Machine-learning estimates, not calculations

bixbyite In2O3 (Ia-3), I on O's site next to N on O's site; surrogate HSE06; binding energy of the neutral pair 1.38 eV
cubic diamond (C), F on the C sublattice as a nearest neighbour of an interstitial H atom; surrogate HSE06; defect-pair binding energy for F_C(-1) + H_i(0) → F_C–H_i(-1) 4.1 eV